Estimated by a model fitted to DFT

| compound | theory | remark | work of separation [J/m²] |
|---|---|---|---|
| KSmS2 (10-14) with a SrMg (110) overlayer | ML-predicted r2SCAN+rVV10 | this method failed a lab check: work of separation | 0.8 |
| Ta4N5 (100) with a Tc (0001) overlayer | ML-predicted r2SCAN+rVV10 | - | 3.6 |
| Ag3AsS4 (010) with an Ag (100) overlayer | ML-predicted r2SCAN+rVV10 | this method failed a lab check: work of separation | 1.1 |
| Mo (110)/Al2SiO5 (101) interface | ML-predicted r2SCAN+rVV10 | this method failed a lab check: a work of adhesion's change between two substrates | 1.4 |